Estimates for ideal, clean interfaces

With ML-estimated r2SCAN+rVV10, we obtain for Na2O (111) (antifluorite type) covered by Sr (111) (remark: this method failed a lab check: a work of adhesion's change between two substrates) a work of separation of 0.36 J m⁻².
With ML-estimated r2SCAN+rVV10, we obtain for perovskite PrScO3 (001)/cubic SiGe (110) a work of separation of 1.67 J m⁻².